| formula | method | remark | electron injection barrier [eV] |
|---|---|---|---|
| amorphous P0.8Al0.2O2.3 on InAs | ML-r2SCAN with hybrid band edges | a learned potential made the glass; this method failed a lab check | 5.11 |
| 4H-SiC with a Zr0.8Ho0.2O1.9 overlayer | ML-r2SCAN with hybrid band edges | a learned potential made the glass; this method failed a lab check; 4f levels left out | 0.30 |
| GaAs with a Ho0.7Ti0.3Te1.2N0.3 overlayer | ML-r2SCAN with hybrid band edges | a learned potential made the glass; this method failed a lab check; 4f levels left out | 1.11 |
| GaN with an Al0.9Y0.1O0.91N0.39 overlayer | ML-r2SCAN with hybrid band edges | a learned potential made the glass; this method failed a lab check | 1.84 |
| AlGaAs2 with an Al2O3 overlayer | ML-r2SCAN with hybrid band edges | a learned potential made the glass; this method failed a lab check | 1.37 |
| 1L MoS2 with a B0.6Ti0.4O1.46N0.16 overlayer | ML-r2SCAN with hybrid band edges | a learned potential made the glass; this method failed a lab check | 1.07 |
| amorphous Al0.8Ho0.2O1.5 on 4H-SiC | ML-r2SCAN with hybrid band edges | a learned potential made the glass; this method failed a lab check; 4f levels left out | 0.90 |
| SiGe3 with a Ge0.9Al0.1O1.95 overlayer | ML-r2SCAN with hybrid band edges | a learned potential made the glass; this method failed a lab check | 1.17 |
| 1L WS2 with a Ta2O5 overlayer | ML-r2SCAN with hybrid band edges | a learned potential made the glass; this method failed a lab check | 0.65 |
| amorphous Si0.9In0.1O1.95 on InAlAs2 | ML-r2SCAN with hybrid band edges | a learned potential made the glass; this method failed a lab check | 2.21 |
| 4H-SiC with a Si0.9Al0.1O0.43N1.01 overlayer | ML-r2SCAN with hybrid band edges | a learned potential made the glass; this method failed a lab check | 1.76 |
| InSb with a LaYO3 overlayer | ML-r2SCAN with hybrid band edges | a learned potential made the glass; this method failed a lab check | 3.13 |
| amorphous Nb0.9La0.1O2.4 on GaSb | ML-r2SCAN with hybrid band edges | a learned potential made the glass; this method failed a lab check | 0.82 |
| 1L MoTe2 with a La0.5Si0.5O1.07N0.46 overlayer | ML-r2SCAN with hybrid band edges | a learned potential made the glass; this method failed a lab check | 2.40 |
| InAs with a HfO2 overlayer | ML-r2SCAN with hybrid band edges | a learned potential made the glass; this method failed a lab check | 3.40 |
| GaAs with a Pr0.9Al0.1O1.5 overlayer | ML-r2SCAN with hybrid band edges | a learned potential made the glass; this method failed a lab check; 4f levels left out | 1.92 |
| amorphous Ti0.6Nb0.4O2.2 on GaSb | ML-r2SCAN with hybrid band edges | a learned potential made the glass; this method failed a lab check | 0.75 |
| 4H-SiC with an Al0.6Sr0.4O1.3 overlayer | ML-r2SCAN with hybrid band edges | a learned potential made the glass; this method failed a lab check | 0.70 |
| 1L WSe2 with a TaO1.82N0.45 overlayer | ML-r2SCAN with hybrid band edges | a learned potential made the glass; this method failed a lab check | 0.05 |
| amorphous In0.6Y0.4O0.91N0.39 on InGaAs2 | ML-r2SCAN with hybrid band edges | a learned potential made the glass; this method failed a lab check | 0.27 |
| GaN with a Ti0.7Al0.3O1.85 overlayer | ML-r2SCAN with hybrid band edges | a learned potential made the glass; this method failed a lab check | 0.94 |
| 4H-SiC with a Nb0.9Ti0.1O2.45 overlayer | ML-r2SCAN with hybrid band edges | a learned potential made the glass; this method failed a lab check | -0.20 |
| GaN with a Sc0.5Hf0.5O1.5N0.17 overlayer | ML-r2SCAN with hybrid band edges | a learned potential made the glass; this method failed a lab check | 1.54 |
| GaN with a Ga0.7Si0.3O1.65 overlayer | ML-r2SCAN with hybrid band edges | a learned potential made the glass; this method failed a lab check | 1.34 |